ML-r²SCAN predicts that the (110) surface of Ba2LaBiO6 (Fm-3m) (from the bulk band edges) has an IP of 5.7 eV.
ML-HSE06 with spin–orbit coupling gives the ZnS₁₋ₓSeₓ (x = 0.25)/AlₓGa₁₋ₓP (x = 0.125) interface grown on InP(001) (remark: this method failed a lab check) a valence band offset E_v(ZnS₀.₇₅Se₀.₂₅) − E_v(Al₀.₁₂₅Ga₀.₈₇₅P) of -0.8 eV.
ML-r2SCAN+rVV10 predicts that a tetragonal HgCuAgGeTe₄(121) slab (I4̄) has a specific surface energy of 0.4 J m-2.
ML-r2SCAN with HSE06 band edges predicts that arsenic-site praseodymium in cubic Ga₄As₃P (P4̄3m) (remark: further charges may be stable; 4f levels left out) has an acceptor level (-/0) above E_v of 0.9 eV.
ML-r2SCAN+rVV10 predicts that amorphous Al5P68Se27 (remark: a learned potential made the glass) has an E_form of -0.1 eV atom⁻¹.
ML-r²SCAN gives orthorhombic AuBS₂ (Cmc2₁) an estimated VBM–CBM gap of 1.3 eV.
ML-HSE06 with spin–orbit coupling predicts that the GaAs₁₋ₓPₓ (x = 0.75)/In₀.₁₈₇₅Al₀.₀₆₂₅Ga₀.₇₅As₀.₅Sb₀.₅ interface grown on InP(001) (remark: this method failed a lab check) has a conduction band offset E_c(In₀.₁₈₇₅Al₀.₀₆₂₅Ga₀.₇₅As₀.₅Sb₀.₅) − E_c(GaAs₀.₂₅P₀.₇₅) of 0.1 eV.
ML-r²SCAN predicts that orthorhombic Y₃Si₅ON₉ (Pbcm) has an estimated VBM–CBM gap of 3.1 eV.
ML-r2SCAN+rVV10 gives monoclinic Cu(HSeSc₃)₂·2H₂O (P2₁/c) (remark: without LO-TO splitting) a highest phonon wavenumber at q = 0 (without LO–TO splitting) of 1372 cm⁻¹.
ML-r²SCAN gives Ti3MoN4 (Cmmm) a bulk resistivity at room temperature of 36 μΩ cm.
ML-r2SCAN+rVV10 gives C11H18BNO5 (P21) a m_h of 10 mₑ.
ML-r2SCAN+rVV10 predicts that amorphous Hf76Sr12La12 oxide (remark: a learned potential made the glass) has a material density of 8.4 g/cm3.